Provenance: each value below was estimated by a machine-learned model emulating the named method, and none was calculated or measured. Some random noise has been added.

Modelling a layer of Rh(111) on a substrate of rutile-type MgF2(101) with a sheet density of 3.0e14 H atoms per cm² sandwiched between them (remark: not checked against measurements) with surrogate r2SCAN, one finds that the work of separation (relaxed, with the impurity staying on whichever surface gives the lower energy) is about 0.3 J/m2.
The surrogate r2SCAN prediction for the work of separation of Nb-ended aluminium diboride-type NbB2(0001) coated with Au(111), with S at a coverage of 1/2 ML at the boundary (remark: not checked against measurements) is 0.99 J/m2.
The surrogate r2SCAN relaxed interfacial work of separation for an overlayer of Cu(111) on TaSi2(0001) (C40 structure) with 3.8 atoms/nm² of C at the buried interface (remark: not checked against measurements) is 2.6 J/m2.
Using surrogate r2SCAN, we find that the relaxed work of separation (cost per unit area of detaching the film, with the impurity on the more favourable face) for the NiAl(110)/baddeleyite-type HfO2(111) interface after the addition of H at 2.7 atoms per nm² (remark: not checked against measurements) is about 0.7 J/m2.
At the surrogate r2SCAN level, the film-substrate work of separation (including relaxation, with the impurity remaining on the surface where it is more stable) for the Co(0001)/WSi2(001) (molybdenum disilicide structure) boundary decorated with a sheet density of 9.7e14 Cl atoms per cm² (remark: not checked against measurements) is 0.45 J/m2.
The surrogate r2SCAN+rVV10 prediction for the relaxed adhesion energy (work per area to split the interface, minimized over which surface keeps the impurity) of an interface holding F at a coverage of 0.90 ML between Pt(001) and RuO2(101) (rutile structure) (remark: this method has passed no lab check, and failed one on pairs that react) is 2.15 J/m².
According to surrogate r2SCAN+rVV10, the work of separation for an overlayer of Au(001) on ReB2(10-10) (rhenium diboride structure) with C at a coverage of 1 ML at the buried interface (remark: this method has passed no lab check, and failed one on pairs that react) equals 1.2 J/m².
The table lists the surrogate r2SCAN impurity-modified work of separation for Cu(001) in contact with corundum-type Al2O3(0001) across an interface containing 8.5e14 atoms/cm² of N (remark: not checked against measurements) as about 0.4 J/m2.
Checked the surrogate r2SCAN+rVV10 relaxed interfacial work of separation for Pd(111) in contact with rock salt-type BaO(001) across an interface containing a sheet density of 7.0e14 S atoms per cm² (remark: this method failed a lab check: a work of adhesion's change between two substrates) and got about 0.9 J/m².
We report the surrogate r2SCAN+rVV10 relaxed interfacial work of separation for a layer of Rh(001) on a substrate of bixbyite-type Sc2O3(110) with 4.4 atoms of Cl per square nanometre sandwiched between them (remark: this method failed a lab check: a work of adhesion's change between two substrates) as about 0.57 J/m2.
Evaluating the work of adhesion (energy per area to part the interface into relaxed surfaces, leaving the impurity where the energy is lower) for Bi(0001) bonded to ZrSiO4(101) (zircon structure) with 8.8 atoms/nm² of Mg in between (remark: this method failed a lab check: a work of adhesion's change between two substrates) with surrogate r2SCAN+rVV10 gives about 1.04 J/m2.
The surrogate r2SCAN relaxed separation work for an interface holding 0.44 ML of C between Al3Sc(111) and rutile-type MgF2(110) (remark: not checked against measurements) is 0.7 J/m2.
As for an overlayer of Au(111) on Co2Si-type Ni2Si(210) with H at 6.4 atoms per nm² at the buried interface (remark: not checked against measurements), the relaxed separation work (lower of the values for leaving the impurity on the film or on the substrate) with surrogate r2SCAN comes out at 1.24 J/m2.
For the relaxed work of separation (cost per unit area of detaching the film, with the impurity on the more favourable face) of a film of Cr(110) on CrB-type NbB(111) with 3.2 B atoms per square nanometre at the interface (remark: not checked against measurements), surrogate r2SCAN yields about 5.39 J/m2.
The surrogate r2SCAN number for the work of separation after relaxation of an overlayer of Sn(100) on wolframite-type ZnWO4(010) with 3.3 atoms/nm² of N at the buried interface (remark: not checked against measurements) is 0.5 J/m².
Our surrogate r2SCAN+rVV10 estimate of the film-substrate work of separation (including relaxation, with the impurity remaining on the surface where it is more stable) for Ag(111) in contact with SnO2(100) (rutile structure) across an interface containing 7.9e14 atoms/cm² of O (remark: this method failed a lab check: a work of adhesion's change between two substrates) is 0.93 J/m².
